Estimates, from a fitted model

Columns: ML-estimated band-gap energy [eV]; ML-estimated atomic volume [Å³]; ML-estimated formation energy [eV/atom]; ML-estimated highest optical mode frequency [cm⁻¹]
K6Pd3P2Br6I18 = 1.5 37.9 -0.79 342
Ca2Al1.96Fe0.04O5 [Ima2] = 5.5 11.51 -3.40 846
Ba3CuGeWO9 = 2.6 13.80 -2.56 866
N0.95C0.05 = 7.0 16.57 0.45 3145
Mg0.42Cd0.58Te = 2.3 33.1 -0.72 266
Cu2.06Zn1.02Ge0.57Si0.3854Sn0.0246Se4 = 1.5 21.6 -0.47 393
Rb6AlP0.75As2.25 = 0.9 36.2 -0.58 380
Co2NSN3 [P213] = 1.5 11.44 0.20 1276
hexagonal La0.15S2Mo0.85 [P63/mmc, hexagonal] = 1.2 18.77 -1.02 475
NaCe1.9Sm0.1CuSe4 = 1.6 25.0 -1.73 218
Al0.1In0.9Sb = 0.40 33.6 -0.16 282
Li2Ti4Cu5O14 = 2.3 10.42 -2.20 813
SrFe2Se4O12 = 2.4 14.25 -1.45 886
Zn0.1Ga1.9O3 = 5.0 10.50 -2.24 774
La0.7Nd1.3O3 = 4.9 16.04 -3.73 524
Ir0.0485Ge0.9205Ga0.026Mo0.005O2 = 3.7 12.45 -1.87 974
PrNbH2S5 = 1.9 19.17 -1.15 1538
BaGd2O4 = 4.9 16.25 -3.56 585
Lu0.94Pr0.06PO4 = 8.5 11.71 -3.39 1074
ErPd0.7296Ni0.2304Sb = 0.14 22.1 -1.11 188
AgInSe1.85S0.15 = 1.3 26.9 -0.47 286
Ga1.92Cu0.08O3 = 4.4 10.56 -2.21 781
CsCrP2S6 = 1.8 24.6 -0.78 637
Ba3In2Nb4O16 = 3.4 13.90 -2.88 884
Rb2Hg2TeCl8 = 3.3 30.1 -1.23 318
monoclinic Eu2Ge2Se4.4Te0.6 [P21/c, monoclinic] = 1.5 27.2 -1.22 257
Cs2AgBiBr5.9I0.1 = 2.2 36.4 -1.25 178
hexagonal Ge2ON1.94P0.06 [P63/mmc, hexagonal] = 3.7 13.97 -0.73 955
Li7Ni2Bi9Br6O16 = 2.5 17.16 -1.50 700
Li0.83Ti2Zn0.17O4 = 0.73 10.63 -3.05 694
Ag2PdBr4 = 1.7 26.9 -0.48 238
Na4Si0.4Sn0.6S4 = 3.0 23.1 -1.21 482